Approximate values from a learned model for possibly hypothetical materials (not calculations).

RbCdCrF6 (space group P-31c)
functional: ML-r2SCAN+U
basal-plane hole effective mass: 32 mₑ

NaUPO8Se (space group I-4, tetragonal)
functional: ML-DFT (r2SCAN)
basal-plane hole effective mass: 9 mₑ

Ba2Sr3Mg3Ti8O24 (space group I4mm)
functional: ML-DFT (r2SCAN)
basal-plane hole effective mass: 1.7 mₑ

InSeF (space group P4/nmm, tetragonal)
functional: ML-DFT (r2SCAN)
basal-plane hole effective mass: 0.7 mₑ

NaSrOI (space group R3m, rhombohedral)
functional: ML-r2SCAN+rVV10
basal-plane hole effective mass: 4 mₑ

Li5Tb4Si4O16F (space group I-4)
functional: ML-DFT (r2SCAN)
basal-plane hole effective mass: 15 mₑ

FrGa(SO4)2 (space group P-3)
functional: ML-r2SCAN+U
basal-plane hole effective mass: 5 mₑ

ScSbVO6 (space group P42nm)
functional: ML-r2SCAN+U
basal-plane hole effective mass: 12 mₑ

RbNa2SbSe4 (space group I-42m)
functional: ML-r2SCAN+rVV10
basal-plane hole effective mass: 1.8 mₑ

Ag2InLa5Te8Se2 (space group I-4, tetragonal)
functional: ML-r2SCAN+rVV10
basal-plane hole effective mass: 0.6 mₑ

V4Ba5O15 (space group P-3m1, trigonal)
functional: ML-DFT (r2SCAN)
basal-plane hole effective mass: 5 mₑ

Sr2Mn5InMoO14 (space group P-42m)
functional: ML-r2SCAN+U
basal-plane hole effective mass: 2.8 mₑ